Properties predicted by machine learning for real and hypothetical materials (not simulated directly)

LaAg3Al2 in No. 191 by ML-r2SCAN meta-GGA → hydrostatic bulk modulus 85 GPa
Pd6AuAg in No. 12 by ML-r2SCAN meta-GGA → hydrostatic bulk modulus 168 GPa